Within ML-r²SCAN+rVV10, the TeO2 (201) surface (P42/mbc, #135) (from the bulk band edges) is found to have a valence band maximum below the vacuum level of 6.54 eV.
the Sr2HfO4 (111) surface (Pbam, #55) (from the bulk band edges) was studied in ML-HSE06, where its valence band maximum below the vacuum level equals 5.13 eV.
the BaInAgSe2S (011) surface (Cmcm, #63) (from the bulk band edges) was studied in ML-HSE06, where its valence band maximum below the vacuum level equals 5.90 eV.
Within ML-HSE06, the Na7La3Nb2MoO15 (1-10) surface (P1, #1) (from the bulk band edges) is found to have a valence band maximum below the vacuum level of 3.21 eV.
the MnZnCd2Te4 (101) surface (P1, #1) (from the bulk band edges) was studied in ML-HSE06, where its valence band maximum below the vacuum level equals 5.84 eV.
Within ML-HSE06, the (101) surface of Ca2SiSe4 (Pnma) (from the bulk band edges) is found to have a valence band maximum below the vacuum level of 6.30 eV.
the Rb2CdSn2S4 (100) surface (Iba2, #45) (from the bulk band edges) was studied in ML-r2SCAN, where its valence band maximum below the vacuum level equals 4.51 eV.
Within ML-r2SCAN, the Hf3Ti3N8 (100) surface (P4/m, #83) (from the bulk band edges) is found to have a valence band maximum below the vacuum level of 4.63 eV.
the ScMg2RuH7 (010) surface (Pmn21, #31) (from the bulk band edges) was studied in ML-HSE06, where its valence band maximum below the vacuum level equals 4.59 eV.
Within ML-HSE06, the CaSn2O3 (001) surface (Pnma, #62) (from the bulk band edges) is found to have a valence band maximum below the vacuum level of 5.06 eV.
the YRuF6 (10-1) surface (C2/m, #12) (from the bulk band edges) was studied in ML-HSE06, where its valence band maximum below the vacuum level equals 7.63 eV.
Within ML-r2SCAN, the (0001) surface of Ba3CaO4 (R3m) (from the bulk band edges) is found to have a valence band maximum below the vacuum level of 2.62 eV.
Within ML-r2SCAN, the (31-1) surface of SrGa2F6 (C2/c) (from the bulk band edges) is found to have a valence band maximum below the vacuum level of 7.36 eV.
Within ML-HSE06, the In7AlN8 (100) surface (F-43m, #216) (from the bulk band edges) is found to have a valence band maximum below the vacuum level of 5.24 eV.
Within ML-r2SCAN, the SrCo2O6 (10-10) surface (P-31m, #162) (from the bulk band edges) is found to have a valence band maximum below the vacuum level of 6.17 eV.
Within ML-r²SCAN+rVV10, the (110) surface of La2Cu2Se3S (P21) (from the bulk band edges) is found to have a valence band maximum below the vacuum level of 4.83 eV.